crystal, symmetry, case, theory, remark, result
AcGaN2, P4/nmm, (001) surface, ML-DFT (r2SCAN), -, surface energy 0.78 J/m²
TlNb3O8, P-3m1, -, ML-hybrid DFT (HSE06), -, estimated energy band gap 3.46 eV
AlIn7W4N8, P-6, (21-31) surface, ML-DFT (r2SCAN), -, E_vac − EF 3.97 eV
Ag2CdSiTeS3, Cm, Ge on Te's site, "an ML model of the study of a defect (r²SCAN, against HSE06's band edges)", further charges may be stable, E_f(defect) at EF = (EV + EC)/2 for the most favorable chemical potentials 1.60 eV